Machine-learned estimates follow: all values approximate what the named method would give, and none is a calculation or measurement. Some random noise has been added.

Entry for the tellurium-on-Ge substitution placed at the WSi2-on-Ge(110) interface (remark: an idealized interface): ML-predicted r2SCAN meta-GGA best-site segregation energy = -1.94 eV.
Result for the Al3Sc(111)/Sn-terminated Zr2SnC(0001) interface after the addition of nitrogen at an areal density of 8.6 nm^-2 (remark: not checked against measurements), ML-predicted r2SCAN meta-GGA level, relaxed work of adhesion: 0.6 J/m^2.
For reference, the ML-predicted r2SCAN meta-GGA dopant segregation energy for germanium on the Si sublattice sitting between the NbN film and the Si(001) surface (remark: an idealized interface) is -0.42 eV.
Here the pair binding energy for neutral defects (isolated defects minus complex) for copper incorporated on the boron sublattice adjacent to an iron interstitial in hexagonal boron nitride is given by ML-predicted HSE06 hybrid DFT as 5.9 eV.
